Compound & Space group & Case & Functional & Remark & Result \\
\hline
crystalline W3ZrN4 on amorphous ZrO2 & - & - & ML-r²SCAN & a learned potential made the glass & work of adhesion W$_{ad}$ for rigid separation 1.60 J m⁻² \\
cubic SrZrO$_{3}$(100)/Nb$_{3}$N$_{5}$(001) (Cmcm), fit 2 & - & - & ML-r2SCAN+rVV10 with HSE06 band edges & - & barrier height for holes going from SrZrO$_{3}$ to Nb$_{3}$N$_{5}$ -1.33 eV \\
Ti8Bi & I4/mmm & - & ML-r²SCAN & - & modulus of rigidity 41.0 GPa \\
Ca3ZnO4 & Pmn21 & - & ML-r²SCAN & - & r2SCAN high-frequency relative permittivity 3.33 \\
Au(111) on B2O3(01−11) (trigonal boria structure) & - & - & ML-r2SCAN+rVV10 with HSE06 band edges & - & Φ$_{Bn}$ 3.85 eV \\
Sr(111)/Sn-terminated SrSnO$_{3}$(010) stack & - & - & ML-r2SCAN+rVV10 & this method failed a lab check & work of separation 3.00 J m⁻² \\
F4 S1 Zn2 & C2/c, No. 15 & at 300 kelvin & ML-r2SCAN+U & - & phonon thermal conductivity of the isotopically pure crystal 1.59 W/m-K \\
K1 Li1 S3 Ti1 & C2/c, No. 15 & - & ML-r2SCAN+rVV10 & without LO-TO splitting & highest phonon wavenumber at q = 0 (without LO–TO splitting) 473 1/cm \\
(01$\bar{1}$2)-oriented C2 Hf1 Ti2 surface & R$\bar{3}$m, No. 166 & - & ML-r²SCAN & - & workfunction 3.36 eV \\
(010)-oriented La2 O5 Te1 surface & P2$_{1}$, No. 4 & from the bulk band edges & ML-HSE & - & ionisation energy 6.03 eV \\
Li2 Ni2 O12 S3 & Cc, No. 9 & - & ML-r2SCAN+U & - & predicted VBM–CBM gap 4.11 eV \\
B1 Fe1 Pt1 & Fdd2, No. 43 & - & ML-r²SCAN & - & Drude plasma frequency 2.96 eV \\
As1 B1 O4 & P2$_{1}$/c, No. 14 & As$_{\mathrm{i}}$, growth conditions giving the lowest defect formation energy & ML-r2SCAN with HSE06 band edges & further charges may be stable & E$_{form}$ (E$_{F}$ at midgap) 4.52 eV \\
ZnGeTe3 & R-3 & - & ML-r²SCAN & - & predicted VBM–CBM gap 0.06 eV \\
K1 O6 Se6 Ti3 V3 & Cmc2$_{1}$, No. 36 & - & ML-r²SCAN & - & ΔH$_{f}$ -2.05 eV per atom \\
Ge2 O13 Sr4 V2 & P$\bar{1}$, No. 2 & - & ML-r²SCAN & without LO-TO splitting & highest phonon wavenumber at q = 0 (without LO–TO splitting) 938 1/cm \\